# ML estimates for known or invented materials (not simulated directly)

Yb2CSe in P63/mmc, (10-10) surface | ML-DFT-r2SCAN | surface energy γ 0.94 J m⁻²